These notes report only estimates from a machine-learned model of what the named methods would give, not calculations or measurements. Some random noise has been added.

For a system consisting of the lanthanum vacancy neighboring boron in an interstitial position in A-lanthanum(III) oxide, the surrogate hybrid DFT (HSE06) binding energy E$_b$ for neutral pair from neutral constituents (> 0 is attractive) is 7.58 eV.
Question: For a nearest-neighbor As(N)–Naᵢ pair in β-Si₃N₄, what is the E_bind (isolated defects minus complex) for neutral defects in surrogate hybrid DFT (HSE06)? Answer: about 0.5 eV.
For the La–O complex (La_C–O_C) in diamond (C), the binding energy (positive if they attract) (between neutral defects) expected from surrogate hybrid DFT (HSE06) is 6.29 eV.
The entry for ML tungsten disulfide containing As substituting for S and the Fe-on-W substitution as nearest neighbours records the surrogate hybrid DFT (HSE06) neutral-pair binding energy (positive when the pair is more stable than its separate neutral parts) as 1.0 eV.
Applied to a silicon monovacancy next to titanium substituting for silicon (VSi–TiSi) in β-Si3N4, surrogate hybrid DFT (HSE06) gives the association energy for neutral defects (positive means attraction) as about 1.1 eV.
In the case of Mn on La's site next to interstitial Mn in hexagonal La2O3 (P-3m1), the association energy (neutral pair from neutral constituents, > 0 is attractive) from surrogate hybrid DFT (HSE06) is about 3.39 eV.
Method: surrogate hybrid DFT (HSE06); property: E_bind for neutral defects (energy cost of separating the pair); structure: a boron interstitial defect adjacent to bismuth incorporated on the oxygen sublattice (Bᵢ–Bi_O) in alpha-Al₂O₃; value: 5.5 eV.
Result for interstitial Nb next to interstitial Ti in rutile TiO2 (P42/mnm), surrogate hybrid DFT (HSE06) level, pairing energy (neutral defects, positive means attraction): -1.15 eV.
Using surrogate hybrid DFT (HSE06), we find that the binding energy (positive if they attract) (between neutral defects) for a vacancy of O next to interstitial Au in alpha-quartz GeO2 (P3121) is 4.3 eV.
For a system consisting of a vacancy of Ti next to interstitial Li in anatase TiO2 (I41/amd), the surrogate hybrid DFT (HSE06) binding energy E_b (> 0 is attractive) for neutral pair from neutral constituents is 4.5 eV.
